SrScPt2Ga2(01-11) (space group #164) by ML-DFT (r2SCAN) → r²SCAN ΔE_ads(N) -0.7 eV
Mg31ZrC48 (space group Cm) by ML-DFT (r2SCAN) → estimated VBM–CBM gap 0.9 eV
RbCaF3(110) (Pm-3m) covered by NbRu(111) (P4/mmm) by ML-r²SCAN+rVV10 (remark: this method failed a lab check) → ideal work of separation 1.3 J/m²
P63/mmc MnSb(10-10) on I4/mmm Ba2HfS4(001) by ML-r²SCAN+rVV10 with HSE06 band edges (remark: this method failed a lab check) → electron barrier height -0.3 eV
CaCrO4(100) (I4_1/amd) covered by PtS2(0001) (P-3m1) by ML-r²SCAN+rVV10 (remark: this method failed a lab check) → ideal work of separation 0.3 J/m²
BiCuHfS4 (space group Imma), (001) surface by ML-DFT (r2SCAN) → surface energy σ 0.4 J/m²
Fe3In (space group #221) by ML-DFT (r2SCAN) → unscreened plasma frequency 4.9 eV
Pbca PdSe2(001) on P4/nmm NdSF(001) by ML-r²SCAN+rVV10 with HSE06 band edges (remark: 4f levels left out) → VBO (PdSe2 − NdSF) 1.6 eV